Fm-3m Ni(111) on P212121 Ag2GeO3(001) by ML-r2SCAN+rVV10 with HSE06 band edges (remark: this method failed a lab check) → n-type barrier height 0.13 eV
orthorhombic BiTi8O7(010) on top of orthorhombic RuSb2(110) by ML-r2SCAN+rVV10 with HSE06 band edges (remark: this method failed a lab check) → n-type barrier height -0.09 eV
cubic HfIr3(100) on top of cubic AlP(110) by ML-r2SCAN+rVV10 with HSE06 band edges (remark: this method failed a lab check) → n-type barrier height 0.74 eV
orthorhombic NiB(010) on top of cubic GaSb(110) by ML-r2SCAN+rVV10 with HSE06 band edges (remark: this method failed a lab check) → n-type barrier height 0.48 eV
cubic Pt(100) on top of AcScO3(001) (Pnma), fit 4 by ML-r2SCAN+rVV10 with HSE06 band edges (remark: this method failed a lab check) → n-type barrier height 3.28 eV
cubic PdSb2(110) on top of cubic CaO(100) by ML-r2SCAN+rVV10 with HSE06 band edges (remark: this method failed a lab check) → n-type barrier height 2.78 eV
orthorhombic ZrPtGe(100) on top of hexagonal K3Sb(10-11) by ML-r2SCAN+rVV10 with HSE06 band edges (remark: this method failed a lab check) → n-type barrier height -0.31 eV
tetragonal TaO2(100) on top of rhombohedral Sb2Te2Se(0001) by ML-r2SCAN+rVV10 with HSE06 band edges (remark: this method failed a lab check) → n-type barrier height -0.18 eV
cubic Au(100) on top of cubic BAs(110) by ML-r2SCAN+rVV10 with HSE06 band edges (remark: this method failed a lab check) → n-type barrier height 1.35 eV
cubic LiZn(110) on top of tetragonal Ca4As2O(001) by ML-r2SCAN+rVV10 with HSE06 band edges (remark: this method failed a lab check) → n-type barrier height 0.53 eV
cubic MgCu2(111) on top of cubic MgO(100) by ML-r2SCAN+rVV10 with HSE06 band edges (remark: this method failed a lab check) → n-type barrier height 2.79 eV
tetragonal YSi2(001) on top of cubic BP(110) by ML-r2SCAN+rVV10 with HSE06 band edges (remark: this method failed a lab check) → n-type barrier height 1.22 eV
I4/mmm In(101) on R-3c InF3(01-12), fit 2 by ML-r2SCAN+rVV10 with HSE06 band edges (remark: this method failed a lab check) → n-type barrier height 0.66 eV
cubic CoSi(110) on top of tetragonal Ba3In2O6(001), fit 2 by ML-r2SCAN+rVV10 with HSE06 band edges (remark: this method failed a lab check) → n-type barrier height -0.28 eV
Pm-3m FeRh(110) on Pm-3m SrTiO3(100) by ML-r2SCAN+rVV10 with HSE06 band edges (remark: this method failed a lab check) → n-type barrier height 0.41 eV
Fm-3m ThP(100) on C2/c CaGa4O7(110), fit 2 by ML-r2SCAN+rVV10 with HSE06 band edges (remark: this method failed a lab check) → n-type barrier height 0.24 eV
Pm-3m FeNi3(111) on P21/c Ba2Bi2O5(100) by ML-r2SCAN+rVV10 with HSE06 band edges (remark: this method failed a lab check) → n-type barrier height 0.80 eV
cubic PdCu3(100) on top of cubic HgF2(111) by ML-r2SCAN+rVV10 with HSE06 band edges (remark: this method failed a lab check) → n-type barrier height -0.14 eV
I4/mmm TiAl3(112) on R-3m Sb2Te2Se(0001) by ML-r2SCAN+rVV10 with HSE06 band edges (remark: this method failed a lab check) → n-type barrier height -0.30 eV
R-3m PdCoO2(0001) on P63/mmc Na3P(10-10) by ML-r2SCAN+rVV10 with HSE06 band edges (remark: this method failed a lab check) → n-type barrier height -0.12 eV
hexagonal TaB2(0001) on top of cubic MgS(100) by ML-r2SCAN+rVV10 with HSE06 band edges (remark: this method failed a lab check) → n-type barrier height 0.28 eV
hexagonal Dy(0001) on top of triclinic In4Sn3O12(01-1) by ML-r2SCAN+rVV10 with HSE06 band edges (remark: this method failed a lab check; 4f levels left out) → n-type barrier height -0.80 eV
cubic VRh3(100) on top of rhombohedral NaInSe2(01-12) by ML-r2SCAN+rVV10 with HSE06 band edges (remark: this method failed a lab check) → n-type barrier height 0.20 eV
hexagonal Cd(0001) on top of hexagonal CdS(10-10) by ML-r2SCAN+rVV10 with HSE06 band edges (remark: this method failed a lab check) → n-type barrier height 0.41 eV
orthorhombic CuTe(001) on top of cubic CsF(100), fit 2 by ML-r2SCAN+rVV10 with HSE06 band edges (remark: this method failed a lab check) → n-type barrier height 4.85 eV
P63/mmc Ti2GaC(0001) on Pnnm In4Se3(010) by ML-r2SCAN+rVV10 with HSE06 band edges (remark: this method failed a lab check) → n-type barrier height 0.08 eV
cubic ScAl3(110) on top of rhombohedral Al2O3(01-12) by ML-r2SCAN+rVV10 with HSE06 band edges (remark: this method failed a lab check) → n-type barrier height 3.23 eV
monoclinic CuAl(001) on top of tetragonal Ba2ZnN2(001) by ML-r2SCAN+rVV10 with HSE06 band edges (remark: this method failed a lab check) → n-type barrier height 0.35 eV
Fm-3m Co2FeGa(111) on Fm-3m HfO2(110) by ML-r2SCAN+rVV10 with HSE06 band edges (remark: this method failed a lab check) → n-type barrier height 1.87 eV
cubic SrPd2(111) on top of orthorhombic PtO2(110) by ML-r2SCAN+rVV10 with HSE06 band edges (remark: this method failed a lab check) → n-type barrier height 1.02 eV
P21/m MoTe2(001) on I4/mmm Ba2HfS4(001) by ML-r2SCAN+rVV10 with HSE06 band edges (remark: this method failed a lab check) → n-type barrier height 0.89 eV
cubic Pt(100) on top of monoclinic SrSiO3(11-1) by ML-r2SCAN+rVV10 with HSE06 band edges (remark: this method failed a lab check) → n-type barrier height 3.06 eV